Within ML-r2SCAN, WCa<sub>2</sub>BaN<sub>4</sub> (space group Pmn2<sub>1</sub>) is found to have an effective mass of a hole (m*<sub>h</sub>) of 2.9 m_0.
Within ML-r²SCAN+U+rVV10, VNa<sub>2</sub>KCl<sub>6</sub> (space group R-3) is found to have an effective mass of a hole (m*<sub>h</sub>) of 11 m_0.
Cs2MnAuSe4 (space group Amm2) was studied in ML-r²SCAN+rVV10, where its effective mass of a hole (m*<sub>h</sub>) equals 2.1 m_0.
Zr<sub>3</sub>PbO<sub>8</sub> (space group Immm) was studied in an ML model of a calculation of effective masses (r²SCAN on HSE06's structure, without spin-orbit coupling), where its average effective mass of holes equals 1.9 m_0.
Within ML-r2SCAN, TaLi<sub>2</sub>N<sub>2</sub>H (space group Pmmn) is found to have an effective mass of a hole (m*<sub>h</sub>) of 0.6 m_0.
Within ML-r²SCAN+rVV10, ordered Hg<sub>0.5</sub>Zn<sub>0.5</sub>S (space group P-4) is found to have an effective mass of a hole (m*<sub>h</sub>) of 0.8 m_0.
BaAs<sub>2</sub>O<sub>6</sub> (space group C2/c) was studied in ML-r2SCAN, where its effective mass of a hole (m*<sub>h</sub>) equals 2.4 m_0.
Within ML-r2SCAN, Cd4ZnS5 (space group I4) is found to have an effective mass of a hole (m*<sub>h</sub>) of 0.7 m_0.
Within ML-r2SCAN, AlMn<sub>16</sub>Sc<sub>7</sub>Y<sub>8</sub>O<sub>48</sub> (space group P-1) is found to have an effective mass of a hole (m*<sub>h</sub>) of 5 m_0.
Within ML-r2SCAN, ordered Na<sub>2</sub>LiInSe<sub>0.75</sub>S<sub>2.25</sub> (space group P2<sub>1</sub>/c) is found to have an effective mass of a hole (m*<sub>h</sub>) of 2.0 m_0.
Na<sub>2</sub>CBr (space group Immm) was studied in ML-r²SCAN+rVV10, where its effective mass of a hole (m*<sub>h</sub>) equals 3.1 m_0.
LiBSe2 (space group I-42d) was studied in ML-r²SCAN+rVV10, without spin-orbit coupling, averaged at 300 K, over all directions, where its average effective mass of holes equals 0.5 m_0.